These calculated values have been blurred a little, so none is exact

With approximate HSE06, we obtain for Ca_Hf–Sr_Hf in monoclinic HfO2 (remark: the host may rearrange around Ca_Hf–Sr_Hf(0); the host may rearrange around Ca_Hf(0); the host may rearrange around Sr_Hf(0)) an Eb (Ca_Hf^{×} + Sr_Hf^{×} -> (Ca_Hf–Sr_Hf)^{×}, > 0 is attractive) of 0.79 eV.